Crystal & Theory & Remark & Form. energy [eV atom⁻¹] \\
\hline
a-Si23.7Ti12.7O45.2N18.4 & ML-DFT-r2SCAN & a learned potential made the glass & -2.33 \\
a-Se-Ga-As (35 at.% Ga and 5 at.% As, balance Se) & ML-r2SCAN+D3 & a learned potential made the glass & -0.52 \\
amorphous silicon aluminum titanium oxide (Si0.72Al0.18Ti0.1O1.91) & ML-DFT-r2SCAN & a learned potential made the glass & -2.96 \\
a-Si19.3Al15.1Sr3.4O57.2N5 & ML-DFT-r2SCAN & a learned potential made the glass & -2.87 \\
a-Ge16.9Ta12.4Mg8.3O41.2N21.2 & ML-DFT-r2SCAN & a learned potential made the glass & -1.94 \\
amorphous As19Se13Si7Te61 & ML-r2SCAN+D3 & a learned potential made the glass & 0.06 \\
a-Si25Ta10.2O43.4N21.4 & ML-DFT-r2SCAN & a learned potential made the glass & -2.19 \\
a-Ge-As-Ga (33 at.% As and 16 at.% Ga, balance Ge) & ML-r2SCAN+D3 & a learned potential made the glass & -0.22 \\